Estimated by a model fitted to DFT

According to ML-r2SCAN+rVV10, Pm-3m CsCl(100) on Pm-3m KZnF3(100) has a work of interfacial separation of 0.5 J m-2.
According to ML-r2SCAN+rVV10, P63/mcm Zr5Al3C(10-11) on P4mm PbTiO3(210) (remark: this method failed a lab check: work of separation) has a work of interfacial separation of 2.57 J m-2.
At the ML-r2SCAN+rVV10 level, Fm-3m Co(100) on Pnma Rb2ZnCl4(001) (remark: this method failed a lab check: work of separation) shows a work of interfacial separation of 0.47 J m-2.
At the ML-r2SCAN+rVV10 level, the Fe(110)/YIr2(110) interface shows a work of interfacial separation of 3.96 J m-2.
According to ML-r2SCAN+rVV10, Nb(110) on Al-ended LiAlO2(101) (γ-LiAlO2 structure) (remark: this method failed a lab check: a work of adhesion's change between two substrates) has a work of separation (WoS) of 2.07 J m-2.
According to ML-r2SCAN+rVV10, the Al(111)/Mo2C(110) (ζ-Fe2N structure) interface (remark: this method has passed no lab check, and failed one on pairs that react) has a work of separation (WoS) of 3.78 J m-2.
At the ML-r2SCAN+rVV10 level, the TaTe2(20-1)/La2O2Se(0001) interface (remark: this method failed a lab check: work of separation) shows a work of interfacial separation of 0.46 J m-2.
According to ML-r2SCAN+rVV10, the Rh(111)/Mo2C(101) (ζ-Fe2N structure) interface (remark: this method has passed no lab check, and failed one on pairs that react) has a work of separation (WoS) of 4.53 J m-2.
According to ML-r2SCAN+rVV10, the Ba2MgWO6(110)/Si(110) interface has a work of interfacial separation of 1.56 J m-2.
At the ML-r2SCAN+rVV10 level, the DyH2(111)/TiAl(101) interface shows a work of interfacial separation of 1.99 J m-2.
At the ML-r2SCAN+rVV10 level, P4/mmm FePt(100) on Cmce LaOS(201) (remark: this method failed a lab check: work of separation) shows a work of interfacial separation of 1.73 J m-2.
According to ML-r2SCAN+rVV10, the TiAl(110)/MoSi2(101) interface has a work of interfacial separation of 3.3 J m-2.
At the ML-r2SCAN+rVV10 level, the Cr3C2(001)/Hf3Si2(100) interface shows a work of interfacial separation of 4.08 J m-2.
At the ML-r2SCAN+rVV10 level, the tetragonal YSi2(103)/VB2(10-12) interface shows a work of interfacial separation of 3.01 J m-2.
At the ML-r2SCAN+rVV10 level, the TiSi(110)/HfSiO4(110) interface (remark: this method failed a lab check: work of separation) shows a work of interfacial separation of 0.87 J m-2.
According to ML-r2SCAN+rVV10, the RuAl(111)/V(111) interface has a work of interfacial separation of 8.05 J m-2.
At the ML-r2SCAN+rVV10 level, the PrB6(111)/AlGaAs2(100) [zincblende (110)] interface (remark: this method failed a lab check: work of separation) shows a work of interfacial separation of 0.89 J m-2.
According to ML-r2SCAN+rVV10, the PdGe(011)/KBrO3(11-20) interface (remark: this method failed a lab check: work of separation) has a work of interfacial separation of 1.13 J m-2.
At the ML-r2SCAN+rVV10 level, the V3S(101)/TbHg(111) interface shows a work of interfacial separation of 2.93 J m-2.
At the ML-r2SCAN+rVV10 level, the BiFeO3(11-20)/AlGaAs2(100) [zincblende (110)] interface shows a work of interfacial separation of 1.89 J m-2.
According to ML-r2SCAN+rVV10, Fm-3m Th(110) on R-3m PtCoO2(01-12) has a work of interfacial separation of 3.31 J m-2.
According to ML-r2SCAN+rVV10, the Cd(0001)/Sc-terminated ScB2(11−21) (aluminium diboride structure) interface (remark: this method has passed no lab check, and failed one on pairs that react) has a work of separation (WoS) of 1.55 J m-2.
According to ML-r2SCAN+rVV10, the TmAu(100)/Ca2PI(10-14) interface (remark: this method failed a lab check: work of separation) has a work of interfacial separation of 1.21 J m-2.
According to ML-r2SCAN+rVV10, the MoP2(111)/Co2AlSi2(0001) interface has a work of interfacial separation of 2.23 J m-2.